ML-DFT (r2SCAN) predicts that ScZrMg2Y4C2 (P4/mmm, tetragonal) has a position of the reflectivity dip of 541 nm.
ML-DFT (r2SCAN) predicts that ZnRh2In (Ama2) has a C12 of 124 GPa.
ML-DFT (r2SCAN) predicts that La4BaSi3O13 (P-3, trigonal) has an infrared intensity I_IR of the strongest IR-active phonon of 3774 km/mol.
ML-hybrid DFT (HSE06) predicts that ordered Ti0.25Zr1.75MoO12P2 (P1, triclinic) has a magnetization M of 0.000 μB per atom.
ML-r2SCANh, of the electrons alone, at long wavelengths gives Ta2Si15Se6S29 (Pccn, orthorhombic) a Δn of 0.212.
ML-DFT (r2SCAN) predicts that a (101)-oriented ScNbO4 surface (I41/amd, tetragonal) has an estimated band gap energy at the crystal face of 3.32 eV.
ML-DFT (r2SCAN) gives ZnBa3Sb2O9 (P-3m1, trigonal) a sound velocity v_T (shear mode) of 3.33 km s⁻¹.
ML-r2SCAN+rVV10 gives Al4CdAs4Se (I-4, tetragonal) a magnetization M of 0.000 μB per atom.
ML-DFT (r2SCAN) gives Rh7Cu7FeBa (Immm, orthorhombic) a C12 of 120 GPa.
ML-r2SCAN+rVV10 predicts that P6/mmm YSi2(10-10) on Pm-3m HfRu(110) has a Φ(YSi2) − Φ(HfRu) of 0.15 eV.
ML-r2SCAN+rVV10 shifted to the HSE06 gap gives Bi5CuBa8 (I-4, tetragonal) a η_max of an ideal 0.5 μm thick solar cell (direct transitions only) of 27.9 %.
ML-r2SCAN shifted to the HSE06 gap predicts that GdLuO4 (Cm, monoclinic) has an E_onset (direct absorption, α = 10/μm) of 6.09 eV.